Values estimated by a neural network (not calculations).

## Ag1 Cu1 O1 (Cmme), Ag on the Cu site
ML-HSE results
remark: further charges may be stable
(+/0) charge transition level above the VBM: 0.10 eV

## C3H5BrAgN3S (P21/c)
ML-r²SCAN+rVV10 results
conduction-band effective mass: 4.1 m0

## Ge1 Rb6 Si2 Sn1 Zn2 (P-1)
ML-r²SCAN results
rigidity modulus: 7.9 GPa

## Bi3 La1 O13 Pb1 Si3 (P63)
ML-r²SCAN+U and HSE06 results
high-frequency dielectric constant ε_∞: 4.07